ML-r2SCAN+rVV10 gives 69HfO2·18ZrO2·13SrO glass (remark: a learned potential made the glass) a formation energy of -3.70 eV/atom. ML-hybrid DFT (HSE06) gives monoclinic Ge4 Hf3 O12 Ti1 (Pm) an electronic permittivity of 4.57. an ML model of the study of a defect (r2SCAN, against HSE06's band edges) gives P on S's site in Sr2MgS3 (Pnma) (remark: further charges may be stable) a defect's formation energy in mid-gap, under the growth that favours it of 1.01 eV. ML-DFT (r2SCAN) predicts that hexagonal C6H9N3S3 (P6_3/m) has an electronic permittivity by r2SCAN of 3.06.